Crystal & Theory & Remark & Conduction band offset ΔEc (positive if lower in the semiconductor) [eV] \\
\hline
amorphous Sn0.8Ti0.2O2 on 4H-SiC & ML-r2SCAN with hybrid band edges & a learned potential made the glass; this method failed a lab check & -1.48 \\
amorphous Nb0.8Ca0.2O2.2 on 4H-SiC & ML-r2SCAN with hybrid band edges & a learned potential made the glass; this method failed a lab check & -0.21 \\
amorphous Tm2O3 on GaN & ML-r2SCAN with hybrid band edges & a learned potential made the glass; this method failed a lab check; 4f levels left out & 1.33 \\
a-Nb0.9Ti0.1O2.45/GaSb interface & ML-r2SCAN with hybrid band edges & a learned potential made the glass; this method failed a lab check & 0.69 \\